## AgY5Hf2(BiO3)8 (P63/m)
ML-r²SCAN results
energy of formation: -2.39 eV per atom

## amorphous Hf1O1.22N0.52 on GaN
ML-r2SCAN with hybrid band edges results
remark: a learned potential made the glass; this method failed a lab check
electron barrier: 1.09 eV

## amorphous Hf56Ti25Lu13Sc6 oxide
ML-r2SCAN+rVV10 results
remark: a learned potential made the glass
Young's modulus: 138 GPa

## Mg4HgO5 (R3m, No. 160)
ML-r2SCAN+rVV10 results
shear modulus: 42.4 GPa